Estimates, from a fitted model

Columns: ML-estimated band gap E_g [eV]; ML-estimated highest phonon frequency ω_max [cm-1]; ML-estimated thermal conductivity λ [W m⁻¹ K⁻¹]
ScSb2BrCl14 | 2.65 443 0.8
Ba3BTaS7 | 2.29 840 0.70
Ba3BiP3O12 | 4.01 1084 1.4
CdBi0.95Sb0.05S2Br | 1.89 301 0.62
In1.9Ga0.1HgSe4 | 1.41 230 1.1
K2YTcIr2O10 | 0.56 837 2.0
SmGdS3 | 2.05 329 1.3
GdYS3 (Pnma) | 2.24 334 1.3
Pr3Se3ClO8 | 4.02 758 1.7
BrCd0.7Pt0.3 | 2.49 213 0.73
Sc0.57V0.43N0.86O0.13 | 0.74 712 7.7
Bi2Br8C8OCl22N2 | 3.02 1370 0.72
Pr2CdTe4 | 1.11 169 0.9
V0.03Al1.97S3 | 3.08 480 2.8
Cr0.37Mn0.63S | 1.37 338 2.4
Hf0.59Ti1.41O4 | 3.35 832 3.3